Rough figures, taken from calculations and perturbed at random

wurtzite AlN [P63mc], Mg on Al's site next to a vacancy of Al by approximate HSE06 (remark: Mg_Al–v_Al(+2) can rearrange into a lower defect; the host may rearrange around Mg_Al–v_Al(+2); Mg_Al–v_Al can rearrange into a lower defect) → E(+2/0) - E_VBM 0.17 eV